Within ML-r²SCAN, Na₂SbCsS₄ (P2/m) is found to have a mh of 1.7 m_e.
Ca₂MgB₁₂O₂₁ (Pm) was studied in ML-r²SCAN, where its mh equals 9 m_e.
Ni4H4BrN2NaO3 (C2/c) was studied in ML-r²SCAN+rVV10, where its mh equals 3 m_e.
Within ML-r²SCAN+rVV10, Tl4Nb2O11 (P-1) is found to have a mh of 4 m_e.
Cs3Rb2AtO6 (C2/m) was studied in ML-r²SCAN, where its mh equals 8 m_e.
Within ML-r²SCAN+rVV10, Dy2MgS4 (Fd-3m) is found to have a mh of 1.1 m_e.
Sr₃Ga₂O₆ (P1) was studied in ML-r²SCAN, where its mh equals 7 m_e.
BiAs₂S₄ (P1) was studied in ML-r²SCAN+rVV10, where its mh equals 1.4 m_e.